# Surrogate-model predictions for real and hypothetical materials (not simulated directly)

formula	symmetry	functional	remark	result
junction between BiSc0.25Al0.75O3 and NaTaO3 on a (001) GdScO3 substrate	-	an ML model of a dielectric-dependent hybrid + SOC	this method failed a lab check	CBO (second layer relative to the first layer) 0.38 eV
junction between La0.5Y0.5Al0.25Sc0.75O3 and BiScO3 on a (001) BaTiO3 substrate	-	an ML model of a dielectric-dependent hybrid + SOC	this method failed a lab check	CBO (second layer relative to the first layer) -1.89 eV
a-ZrO2-Al2O3 (molar ratio 93.6:6.4)	-	ML-r²SCAN with HSE06's shift	a learned potential made the glass; this method failed a lab check	predicted Tauc band gap 5.13 eV
Ca6 Cr15 Ni15 Sr4	P4/mmm	ML-DFT-r2SCAN	-	predicted band-gap energy 0.00 eV